compound, symmetry, theory, remark, result
In0.1875Ga0.8125Sb/In0.1875Ga0.8125P0.125Sb0.875 on InP(001), -, ML-HSE06 + spin-orbit coupling, this method failed a lab check, band offset CBM(In0.1875Ga0.8125P0.125Sb0.875) − CBM(In0.1875Ga0.8125Sb) -0.02 eV
Ta15.3In14.3Si3.6O66.8 glass, -, ML-DFT-r2SCAN, a learned potential made the glass, estimated band gap including tail states 3.52 eV
NiSi/BAs(110) interface, -, ML-DFT-r2SCAN, -, specific interfacial energy 1.56 J m-2
tetragonal Ca-Au-Zn-Al compound Ca2AuZn4Al3, P-4m2, ML-DFT-r2SCAN, -, shear modulus μ 26.8 GPa